compound & space group & system & method & result \\
\hline
ordered Hf$_{0.5}$Ti$_{0.5}$Mn$_4$Al$_3$Cu$_4$ & No. 44 & - & ML-r2SCAN & imaginary part of the interband dielectric function at 2 eV 22 \\
In2PF5 & P-1 & - & ML-r2SCAN+U+rVV10 & widest phononic band gap 178 1/cm \\
CrInO$_6$Y$_2$ & No. 14 & T/K = 300 & ML-r2SCAN+U & median MFP of heat-carrying phonons 38 nm \\
DyY2Ge6 & P6/mmm & - & ML-r2SCAN & imaginary part of the interband dielectric function at 0.5 eV 72 \\
Hg$_2$In$_{12}$SnSr$_5$ & No. 69 & - & ML-r2SCAN & imaginary part of the interband dielectric function at 0.75 eV 61 \\
IrO$_2$P$_4$Sn$_2$Tm$_4$ & No. 8 & - & ML-r2SCAN & reflectivity for light of wavelength 450 nm 39 % \\
SiSnTe$_3$ & No. 62 & - & ML-r2SCAN+rVV10 & cohesive energy E$_c$ 3.3 eV/atom \\
Al(111) [Fm$\bar{3}$m] on a NaTmS$_2$(10$\bar{1}$4) [R$\bar{3}$m] substrate & - & - & ML-r2SCAN+rVV10 & shortest distance across the interface 2.5 angstrom \\
In$_x$Al$_{1-x}$P (x = 0.25)/In$_{0.125}$Al$_{0.625}$Ga$_{0.25}$As$_{0.375}$P$_{0.625}$ heterostructure on a (001) GaAs substrate & - & - & ML-HSE06 + spin-orbit coupling & predicted bandgap of In$_{0.125}$Al$_{0.625}$Ga$_{0.25}$As$_{0.375}$P$_{0.625}$ 1.9 eV \\
Fe6Co2Si9Ge3Mo36 & Pnma & - & ML-r2SCAN & imaginary part of the interband dielectric function at 3 eV 23 \\
La2RhN2 & Amm2 & - & ML-r2SCAN & absorption cross section per particle volume (C$_{abs}$/V) for a small sphere immersed in water, 700 to 1350 nm 7.3 μm²/μm³ \\
Cu$_2$TiZn$_4$ & No. 2 & - & ML-r2SCAN & stiffness coefficient c$_{12}$ 88 GPa \\
BrH$_6$LiN$_2$O$_3$ & No. 14 & - & ML-r2SCAN+rVV10 & density of states effective mass for electrons 0.7 m_0 \\
Ca$_6$Nb$_2$Ni$_3$O$_3$Y & No. 21 & - & ML-r2SCAN & Fermi-level density of states 0.42 per eV per atom \\
Rh2Ni3Ru3 & Pmmm & - & ML-r2SCAN & imaginary part of the interband dielectric function at 5 eV 5.2 \\
B$_6$Fe$_6$Mo$_3$Nb$_4$Si & No. 1 & - & ML-r2SCAN & magnetization M 0.00 μB per atom \\